Surrogate-model predictions

| Crystal | Theory | Remark | Interfacial work of separation [J/m2] |
|---|---|---|---|
| Pt3Sn (111) coating on MnP-type NiSi (011) | estimated r²SCAN+rVV10 | this method has passed no lab check, and failed one on pairs that react | 3.18 |
| tetragonal CuAlS2 (110)/cubic ZnTe (110) | estimated r²SCAN+rVV10 | - | 0.26 |